Surrogate-model predictions (not simulated directly).

ML-r2SCAN+U predicts that the iridium vanadium oxide IrV₃O₉ (space group Cc) has a bandgap pressure coefficient α_P of -7 meV/GPa.
ML-r2SCAN+rVV10 predicts that CaGaAgTe₂Se (space group P1̄) has a mass density of 5.50 g cm⁻³.
ML-DFT-r2SCAN predicts that Y2Au (space group C2/m) has a bare Drude plasma energy of 2.56 eV.
ML-DFT-r2SCAN predicts that Na₂LiTa₃Pb₃O₁₅ (space group P2₁/c) has a predicted volumetric deformation potential of the energy gap of -4.29 eV.